These calculated values have been blurred a little, so none is exact

baddeleyite-type HfO2, Ba_Hf-V_O pair by approximate HSE06 (remark: the host may rearrange around Ba_Hf(0)) => binding energy of the complex for neutral pair from neutral constituents (positive means attraction) 7.19 eV
theta-Al2O3 (C2/m), Hf on Al's site next to N on O's site by approximate HSE06 => binding energy of the complex for Hf_Al^-1 + N_O^-1 -> (Hf_Al-N_O)^-2 (positive means attraction) 0.01 eV